README: all listed values are machine-learned estimates of what the stated method would give and should not be cited as calculations or measurements. Some random noise has been added.

Checked the estimated r²SCAN relaxed separation energy per unit area for the Au(001)/delafossite-type PtCoO₂(011̄2) boundary decorated with oxygen at 8.1 atoms per nm² (remark: not checked against measurements) and got about 1.2 J m-2.
[estimated r²SCAN] The relaxed work of separation for an overlayer of Cr(110) on Zr-ended 211 MAX-type Zr₂SnC(0001) with silicon impurities at 4.1e14 cm⁻² at the buried interface (remark: not checked against measurements) is about 3.4 J m-2.
The estimated r2SCAN+rVV10 result for the relaxed adhesion energy (work per area to split the interface, minimized over which surface keeps the impurity) of a film of Al(001) on Al₂O₃(0001) (corundum type) with an amount of fluorine equivalent to 0.17 ML at the interface (remark: this method failed a lab check: a work of adhesion's change between two substrates) is 1.1 J m-2.
Result for the Co(0001)/Al-ended 211 MAX-type Ti₂AlN(0001) interface with chlorine impurities at 2.9e14 cm⁻² (remark: not checked against measurements), estimated r²SCAN level, relaxed separation work: about 1.9 J m-2.
Using estimated r²SCAN, we find that the relaxed separation work (lower of the values for leaving the impurity on the film or on the substrate) for a layer of Au(001) on a substrate of rutile-type IrO₂(100) with titanium at an areal density of 4.7 nm^-2 sandwiched between them (remark: not checked against measurements) is about 0.99 J m-2.
The estimated r2SCAN+rVV10 data give the relaxed film-substrate work of separation for the Mg(0001)/rock salt-type LiF(110) junction incorporating an amount of hydrogen equivalent to 1.00 ML (remark: this method failed a lab check: a work of adhesion's change between two substrates) as about 0.75 J m-2.
What does estimated r²SCAN give for the separation energy per unit area (after relaxation, impurity kept on the side that minimizes the energy) of the Ce(111)/delafossite-type PtCoO₂(112̄0) stack with carbon at 12.7 atoms per nm² between the layers (remark: not checked against measurements)? 1.87 J m-2.
For a system consisting of an overlayer of Cu(111) on rhombohedral MoB2-type MoB₂(101̄4) with sulfur at a dose of 2.9e14 cm^-2 at the buried interface (remark: not checked against measurements), the estimated r²SCAN relaxed adhesion energy (work per area to split the interface, minimized over which surface keeps the impurity) is 1.38 J m-2.
